All results below come from a machine-learned surrogate that estimates what the named method would give; none is a calculation or measurement. Some random noise has been added.

Based on surrogate HSE, the binding energy (positive if they attract) (between neutral defects) for a complex of a fluorine substitutional on nitrogen and a titanium interstitial (F_N–Ti_i) in wurtzite GaN (P63mc) is estimated at about 0.8 eV.
In the case of interstitial Cl neighboring a Cd dopant on a Ge site in rutile germanium dioxide (P4₂/mnm), the pair binding energy (energy cost of separating the pair) for neutral defects from surrogate HSE is 3.0 eV.
The surrogate HSE result for the binding energy E$_{b}$ (> 0 is attractive) for neutral defects of the Au-B pair (Au$_{\mathrm{i}}$–B$_{\mathrm{i}}$) in rutile GeO$_{2}$ (P4$_{2}$/mnm, #136) is 0.97 eV.
The surrogate HSE value of the binding energy (positive if they attract) (between neutral defects) for Cr on Zn's site next to interstitial Zr in InGaZnO4 (P2/m, an ordered alloy) is -0.2 eV.
Modelling a gold interstitial defect adjacent to a scandium interstitial defect in rutile GeO2 with surrogate HSE, one finds that the association energy for neutral pair from neutral constituents (positive = bound) is 1.6 eV.
In this work, the binding energy (positive if they attract) (between neutral defects) for substitutional Si on the La site complexed with Ta at an interstitial site in hexagonal La$_2$O$_3$ at the surrogate HSE level is 2.09 eV.
For a vacancy of Hf next to interstitial Cu in HfZrO4 (Pc, an ordered alloy), the binding energy (positive if they attract) (between neutral defects) at the surrogate HSE level of theory is 7.63 eV.
In this work, the complex binding energy for neutral pair from neutral constituents (positive if bound) for the H-Ru pair (H_i–Ru_i) in sinoite (Si2N2O) at the surrogate HSE level is 2.69 eV.
This section concerns Si replacing Zn neighboring Zr replacing Zn (Si_Zn–Zr_Zn) in ZnSe (zinc(II) selenide), whose binding energy (positive if they attract) (between neutral defects) in surrogate HSE is 0.49 eV.
Surrogate HSE binding energy of the complex (isolated defects minus complex) for neutral pair from neutral constituents for a vacancy of Sc next to Cr on Sc's site in cubic Sc2O3 (Ia-3): 2.24 eV.
The surrogate HSE number for the pair binding energy (positive means attraction) for neutral pair from neutral constituents of Ru in an interstitial position neighboring Zr in an interstitial position in gallium(III) arsenide is 1.6 eV.
Evaluating the binding energy E_b (positive = bound) for neutral defects for a Nb–Ba defect pair (Nb_i–Ba_Ga) in gallium nitride with surrogate HSE gives 4.2 eV.
Going by surrogate HSE, the binding energy (positive if they attract) (between neutral defects) for the Au_i–O_C center in 4H-silicon carbide (#186) should be about 3.5 eV.
Next is F on Te's site next to Sb on Te's site in ZnTe (F-43m), where surrogate HSE puts the pairing energy (neutral pair from neutral constituents, positive means attraction) at 2.2 eV.
Evaluating the binding energy for neutral pair from neutral constituents (energy released on pairing) for Re on Zn's site next to interstitial vanadium in zinc-blende ZnS (F-43m) with surrogate HSE gives 3.1 eV.
For the complex formed by Al-site Ga and Al-site Ga in wurtzite aluminium nitride, we find the surrogate HSE binding energy of the complex (neutral pair from neutral constituents, positive = bound) to be 0.79 eV.
The surrogate HSE pair binding energy for neutral pair from neutral constituents (energy cost of separating the pair) for Sb on O's site next to interstitial Mo in ZrSiO4 (I41/amd) is 3.7 eV.
In the case of a vacancy of Ga next to interstitial Co in wurtzite GaN (P63mc), the complex binding energy for neutral defects (positive if bound) from surrogate HSE is about 7.9 eV.
